Crystal  Symmetry  Method  Remark  Result
MoAl$_5$/Si(110) stack, with Ca segregation  -  ML-r²SCAN with HSE06 band edges  this method failed a lab check  Schottky barrier height for electrons 0.37 eV
CaAl$_2$SiO$_6$  #1  ML-HSE06  -  predicted electronic band gap 6.53 eV
Mg(10-10)/SnS monolayer  -  ML-r²SCAN+rVV10 with HSE06 band edges  this method failed a lab check  Schottky barrier height for electrons 0.55 eV
amorphous Fe65C31Mo4  -  ML-r²SCAN  a learned potential made the glass; the modulus is about 15% above a fully relaxed glass's  Young's modulus 189 GPa